Estimates for ideal, clean interfaces

We ran ML-r2SCAN+rVV10 on Pm-3m HfRu(100) on Fm-3m HoS(100) and found that its ideal work of separation is 2.58 J m⁻².

When Fd-3m HfW2(111) on Fm-3m Na2Te(111) is calculated with ML-r2SCAN+rVV10 (remark: this method failed a lab check: work of separation), the ideal work of separation is 1.34 J m⁻².

When a film of L21 Co2MnSn(100) on tetragonal Ta2Se(001) is calculated with ML-r2SCAN+rVV10, the ideal work of separation is 1.57 J m⁻².

We ran ML-r2SCAN+rVV10 on CoAl(110) on Mo-ended Mo3Si(110) (A15 structure) (remark: this method has passed no lab check, and failed one on pairs that react) and found that its ideal work of separation is 4.49 J m⁻².

We ran ML-r2SCAN+rVV10 on Pa-3 ZnSe2(100) on Fm-3m CaS(100) and found that its ideal work of separation is 0.37 J m⁻².

When a film of tetragonal Sn(100) on TaN(11-20) (P-6m2) is calculated with ML-r2SCAN+rVV10, the ideal work of separation is 2.5 J m⁻².

We ran ML-r2SCAN+rVV10 on a film of bcc Nb(110) on rhombohedral LaCuO3(11-20) and found that its ideal work of separation is 5.77 J m⁻².

We ran ML-r2SCAN+rVV10 on a film of hexagonal CrSb(0001) on tetragonal MoSi2(001) and found that its ideal work of separation is 2.47 J m⁻².

We ran ML-r2SCAN+rVV10 on a film of trigonal CaCd2Sb2(0001) on cubic K2PtCl6(111) and found that its ideal work of separation is 0.5 J m⁻².

We ran ML-r2SCAN+rVV10 on a film of trigonal MgBe2N2(0001) on orthorhombic CaNb2O4(010) and found that its ideal work of separation is 0.62 J m⁻².

We ran ML-r2SCAN+rVV10 on a film of orthorhombic Ni2Ge(101) on hexagonal Ti(0001) and found that its ideal work of separation is 4.47 J m⁻².

We ran ML-r2SCAN+rVV10 on Pm-3m ScPd3(100) on Pm-3n Nb3Pt(100) and found that its ideal work of separation is 4.11 J m⁻².

We ran ML-r2SCAN+rVV10 on a film of α-W(110) on AlB2-type ThNi2(0001) and found that its ideal work of separation is 4.87 J m⁻².

When a film of hexagonal Hf5Al3N(10-11) on cubic AcH2(110) is calculated with ML-r2SCAN+rVV10, the ideal work of separation is 1.55 J m⁻².

We ran ML-r2SCAN+rVV10 on a film of orthorhombic CoB(110) on cubic BaMoO3(100) and found that its ideal work of separation is 2.41 J m⁻².

We ran ML-r2SCAN+rVV10 on Fm-3m Rh(100) on R-3m Y2C(0001) and found that its ideal work of separation is 4.17 J m⁻².

When a film of orthorhombic CaZrO3(100) on orthorhombic La2TiO5(001) is calculated with ML-r2SCAN+rVV10, the ideal work of separation is 1.69 J m⁻².

When P42/mnm RuO2(110) on Cc Ga2S3(010) is calculated with ML-r2SCAN+rVV10 (remark: this method failed a lab check: work of separation), the ideal work of separation is 0.74 J m⁻².

We ran ML-r2SCAN+rVV10 on a film of tetragonal W5Si3(101) on rhombohedral AlF3(0001) (remark: this method failed a lab check: work of separation) and found that its ideal work of separation is 0.6 J m⁻².

When a film of chalcopyrite AgAlTe2(110) on orthorhombic InSbS3(001) is calculated with ML-r2SCAN+rVV10, the ideal work of separation is 0.32 J m⁻².

When a film of tetragonal TiGa3(001) on cubic Nb3Sn(100) is calculated with ML-r2SCAN+rVV10, the ideal work of separation is 3.36 J m⁻².

We ran ML-r2SCAN+rVV10 on Fm-3m DyH2(111) on Fm-3m NbN(100) and found that its ideal work of separation is 2.1 J m⁻².

We ran ML-r2SCAN+rVV10 on a film of tetragonal ZrSiSe(001) on tetragonal TiAlN2(001) [rock salt (100)] and found that its ideal work of separation is 1.19 J m⁻².

We ran ML-r2SCAN+rVV10 on a film of tetragonal Ta5Si3(101) on tetragonal KAgO(101) (remark: this method failed a lab check: work of separation) and found that its ideal work of separation is 2.04 J m⁻².

When a film of tetragonal PaAs2(001) on rhombohedral RbTmS2(10-11) is calculated with ML-r2SCAN+rVV10 (remark: this method failed a lab check: work of separation), the ideal work of separation is 0.54 J m⁻².

When a film of tetragonal CoPt(101) on orthorhombic ZrTe5(010) is calculated with ML-r2SCAN+rVV10, the ideal work of separation is 0.94 J m⁻².

We ran ML-r2SCAN+rVV10 on Pnma Pt2Ge3(100) on R-3m Y2C(10-14) and found that its ideal work of separation is 2.92 J m⁻².

We ran ML-r2SCAN+rVV10 on a film of cubic CeO2(111) on SiO2(101) (I-42d) and found that its ideal work of separation is 2.16 J m⁻².

We ran ML-r2SCAN+rVV10 on Fm-3m Rb2Se(110) on P4/nmm SmSF(001) and found that its ideal work of separation is 0.36 J m⁻².

When a film of hexagonal Pt2Si3(0001) on orthorhombic Nb3B4(001) is calculated with ML-r2SCAN+rVV10, the ideal work of separation is 4.35 J m⁻².

When a film of cubic ScS(100) on tetragonal FeNi(101) is calculated with ML-r2SCAN+rVV10, the ideal work of separation is 1.87 J m⁻².

We ran ML-r2SCAN+rVV10 on Ni(001) on PbWO4(001) (scheelite structure) (remark: this method failed a lab check: a work of adhesion's change between two substrates) and found that its ideal work of separation is 1.34 J m⁻².